Machine-learning estimates, not calculations

ML-predicted r²SCAN+rVV10 gives a film of P63mc ZnO (0001)B on R-3m Al4C3 (0001) a work of separation of 2.1 J/m².
ML-predicted r²SCAN+rVV10 gives a film of I4/mmm TiGa3 (001) on P21/m PbTi3O7 (100) (remark: this method failed a lab check: work of separation) a work of separation of 1.5 J/m².
ML-predicted r²SCAN+rVV10 gives a film of Pm-3m Fe4N (110) on Fm-3m InTe (110) a work of separation of 1.9 J/m².
ML-predicted r²SCAN+rVV10 gives a film of F-43m InAs (111)A on F-43m BN (111)A a work of separation of 1.7 J/m².
ML-predicted r²SCAN+rVV10 predicts that Ti (0001) on Si2N2O (110) (remark: this method failed its lab check) has a work of separation of 3.1 J/m².
ML-predicted r²SCAN+rVV10 gives a film of Im-3m Li (110) on P4132 Ta3Al2C (110) a work of separation of 2.3 J/m².
ML-predicted r²SCAN+rVV10 gives La(111) on KCl(001) (rock salt structure) (remark: this method failed a lab check: a work of adhesion's change between two substrates) a work of separation of 0.4 J/m².
ML-predicted r²SCAN+rVV10 gives Fm-3m NbN(100) on Im-3m Mo(111) a work of separation of 3.1 J/m².
ML-predicted r²SCAN+rVV10 gives a film of I-42m Cu2CdSiTe4 (110) on P212121 BaSiO3 (001) a work of separation of 0.4 J/m².
ML-predicted r²SCAN+rVV10 predicts that a film of P63/mmc Ta2GaC (0001) on Fm-3m YB12 (111) has a work of separation of 8.1 J/m².
ML-predicted r²SCAN+rVV10 predicts that a film of P6/mmm ScB2 (0001) on Cmce CoGe2 (110) has a work of separation of 4.3 J/m².
ML-predicted r²SCAN+rVV10 gives a film of Fm-3m ScS (100) on R32 Ni3S2 (10-11) a work of separation of 1.5 J/m².
ML-predicted r²SCAN+rVV10 gives a film of P63/mmc Na3Sb (0001) on Fm-3m ThO2 (111) a work of separation of 0.4 J/m².
ML-predicted r²SCAN+rVV10 gives Cmcm TlI(010) on P63mc AlN(0001)A a work of separation of 1 J/m².
ML-predicted r²SCAN+rVV10 predicts that Fd-3m ZrMo2(111) on Pnma YFeO3(110) (remark: this method failed a lab check: work of separation) has a work of separation of 3.5 J/m².
ML-predicted r²SCAN+rVV10 gives a film of I4/mcm Mo5Ge3 (101) on P63/mmc V2AlC (0001) a work of separation of 5 J/m².
ML-predicted r²SCAN+rVV10 gives I-4 ZnAl2Te4(100) on Cmcm BaZnOS(010) a work of separation of 0.2 J/m².
ML-predicted r²SCAN+rVV10 predicts that P63/mmc Er(0001) on R3m MoS2(0001) (remark: this method failed a lab check: work of separation) has a work of separation of 2 J/m².
ML-predicted r²SCAN+rVV10 predicts that P4/mmm FePt(100) on Fm-3m BaSe(100) (remark: this method failed a lab check: work of separation) has a work of separation of 1.2 J/m².
ML-predicted r²SCAN+rVV10 gives a film of P-6m2 WC (10-10) on P63/mmc Be (10-11) a work of separation of 4.8 J/m².
ML-predicted r²SCAN+rVV10 predicts that a film of P6/mmm TaB2 (10-11) on C2/m BaBiO3 (111) (remark: this method failed a lab check: work of separation) has a work of separation of 2.8 J/m².
ML-predicted r²SCAN+rVV10 predicts that Pm-3m HfRu(100) on R-3m KBiS2(11-20) (remark: this method failed a lab check: work of separation) has a work of separation of 2.5 J/m².
ML-predicted r²SCAN+rVV10 gives a film of I4/mcm Ta2Ni (110) on P63/mmc MoSe2 (0001) (remark: this method failed a lab check: work of separation) a work of separation of 1.7 J/m².
ML-predicted r²SCAN+rVV10 predicts that P63/mmc PtSb(10-11) on Im-3m W(100) has a work of separation of 4.3 J/m².
ML-predicted r²SCAN+rVV10 gives a film of Cmcm SrSn (001) on I4/mmm Mn2Au (110) a work of separation of 1.4 J/m².
ML-predicted r²SCAN+rVV10 gives a film of R3m BaTiO3 (11-20) on Fd-3m MgAl2O4 (110) a work of separation of 2.6 J/m².
ML-predicted r²SCAN+rVV10 gives a film of R-3 BaSnF6 (01-12) on I41/a CaZnF4 (001) a work of separation of 0.8 J/m².
ML-predicted r²SCAN+rVV10 predicts that Fm-3m SnTe(100) on P-3m1 MgBr2(0001) has a work of separation of 0.2 J/m².
ML-predicted r²SCAN+rVV10 gives Cmcm SrSn(111) on P21/c SrNb2O6(010) (remark: this method failed a lab check: work of separation) a work of separation of 0.9 J/m².
ML-predicted r²SCAN+rVV10 predicts that a film of Fmmm Cs2P3 (111) on I-42m Cu2CdSiTe4 (001) has a work of separation of 0.4 J/m².
ML-predicted r²SCAN+rVV10 gives a film of Fm-3m Ca (111) on Fm-3m Rh2P (111) a work of separation of 2.9 J/m².
ML-predicted r²SCAN+rVV10 predicts that a film of P63/mmc RhTe (10-11) on F-43m GaAs (111)B (remark: this method failed a lab check: work of separation) has a work of separation of 1.4 J/m².